Al2Ga3Ni8Sn3 (Pm), Ga and Al on each other's sites, charge: 0; ML-r2SCAN meta-GGA; defect formation energy E_form of a closely spaced antisite pair: -0.01 eV
MgTa2Ru3 (P4/mmm); ML-r2SCAN meta-GGA; ωp: 2.66 eV
Ba3Sm2SnMoO7 (P63/mmc), interstitial H; an ML model of the study of a defect (r2SCAN, against HSE06's band edges) (remark: further charges may be stable); defect formation energy (DFE) with EF at the center of the band gap, under defect-favoring growth conditions: 0.88 eV
Co3(C4O4)2(OH)2 (C2/m); ML-r2SCAN meta-GGA; effective mass of electrons: 10.2 m_0
SrZr0.75Ge0.25O3/K0.5Ag0.5TaO3 heterojunction on SrTiO3(001); an ML model of a dielectric-dependent hybrid+SOC (remark: this method failed a lab check); VBM of the first layer relative to the second layer: -0.59 eV
Mg7C2N2(101) (P-4m2); ML-r2SCAN meta-GGA; surface formation energy: 1.16 J m⁻²
Zr8Fe8IrAu7 (P21); ML-r2SCAN meta-GGA; heat of formation: -0.33 eV/atom
Cs2KMoCl6 (Fm-3m); ML-r2SCAN+U; effective mass of electrons: 1.32 m_0
LiCuB4(121) (Pbam); ML-r2SCAN meta-GGA; surface formation energy: 1.72 J m⁻²
Ni (111)/single-layer ZrNCl contact; ML-r2SCAN+rVV10; unrelaxed work of separation W_sep: 0.39 J m⁻²
Mn9Ga5Al2(001) (P4/mmm); ML-r2SCAN meta-GGA; workfunction: 4.17 eV
IrTe2/single-layer h-BN contact; ML-r2SCAN+rVV10; unrelaxed work of separation W_sep: 0.25 J m⁻²
Ba2UO2(VO4)2(001) (P-1), from the bulk band edges; ML-r2SCAN meta-GGA; ionisation energy: 6.93 eV
amorphous SiO2/HfO2 with an oxide layer of 75% B and 25% V; ML-r2SCAN meta-GGA (remark: a learned potential made the glass; this method failed a lab check; the HfO2 is largely crystalline); threshold voltage shift: -0.163 V
Zr2SbN (R-3m); ML-r2SCAN meta-GGA; bulk modulus B0: 148 GPa
glassy Ti22.9Te8.2La4.7O53.9N10.3; ML-HSE06 hybrid DFT (remark: a learned potential made the glass); estimated band gap including tail states: 3.11 eV